Q: What does ML-r2SCAN with HSE06's shift give for amorphous Ga38Ge26Se36 (remark: a learned potential made the glass; this method failed a lab check)?
A: The estimated Tauc gap energy ET is 0.96 eV.

Q: What does ML-r2SCAN+U give for the Si5O4Se6 (100) surface [P42/m, tetragonal] (from the bulk band edges)?
A: The IP is 6.30 eV.

Task: estimate the ML-DFT (r2SCAN) result for ZnO(000-1) covered by NbCr2.
Answer: interfacial energy -1.25 J/m^2

Q: What does ML-HSE06 with spin–orbit coupling give for InP/In0.5Al0.5As0.375P0.625 on InP(001) (remark: this method failed a lab check)?
A: The valence band offset ΔEv (positive if lower in In0.5Al0.5As0.375P0.625) is -0.03 eV.

Q: What does ML-r2SCAN+rVV10 give for Co6CrH16Se3N4O20 [P21/c, monoclinic]?
A: The hole effective mass mh* is 23.5 m₀.

Q: What does ML-DFT (r2SCAN) give for glassy 42.4Al2O3–37.9SiO2–9.1B2O3–10.6CaO (mol%) (remark: a learned potential made the glass)?
A: The total dielectric constant (electronic + ionic) is 6.71.

Task: estimate the ML-DFT (r2SCAN) result for a dilute Zr solute in Cd [I41/amd].
Answer: heat of solution with respect to the pure elemental solute 0.28 eV

Task: estimate the ML-r2SCAN+rVV10 result for glassy Al14Si55S31 (remark: a learned potential made the glass).
Answer: E 71 GPa